Properties predicted by machine learning for real and hypothetical materials.

Calculations on Lu3SiC3 (P4/mmm) with ML-DFT (r2SCAN) yield an average interband contribution to Im(ε) in the 800–2500 nm range of 10.7.
With ML-DFT (r2SCAN), we obtain for Ca2PtZn3 (P63/mmc) an average interband contribution to Im(ε) in the 800–2500 nm range of 38.3.
Calculations on Ca2IrZn2 (C2/m) with ML-DFT (r2SCAN) yield an average interband contribution to Im(ε) in the 800–2500 nm range of 30.9.
With ML-DFT (r2SCAN), we obtain for SrPtIn2 (P-62m) an average interband contribution to Im(ε) in the 800–2500 nm range of 32.5.
Calculations on Ca2La2Cu2WSe2O8 (R-3m) with ML-DFT (r2SCAN) yield an average interband contribution to Im(ε) in the 800–2500 nm range of 2.4.
With ML-DFT (r2SCAN), we obtain for Ca2Sn2Pd3 (P4/nmm) an average interband contribution to Im(ε) in the 800–2500 nm range of 31.2.
With ML-DFT (r2SCAN), we obtain for LaNi6Al5 (Immm) an average interband contribution to Im(ε) in the 800–2500 nm range of 39.9.
Calculations on YPdSiGa2 (I4/m) with ML-DFT (r2SCAN) yield an average interband contribution to Im(ε) in the 800–2500 nm range of 30.5.
With ML-DFT (r2SCAN), we obtain for Ir2CoGe (P4/mmm) an average interband contribution to Im(ε) in the 800–2500 nm range of 27.1.
With ML-DFT (r2SCAN), we obtain for HfCuLa2C (Pnma) an average interband contribution to Im(ε) in the 800–2500 nm range of 27.7.
Calculations on Ba2Mg3CuGa4 (P-4m2) with ML-DFT (r2SCAN) yield an average interband contribution to Im(ε) in the 800–2500 nm range of 32.4.
With ML-DFT (r2SCAN), we obtain for YPd5Sb (P4/mmm) an average interband contribution to Im(ε) in the 800–2500 nm range of 29.7.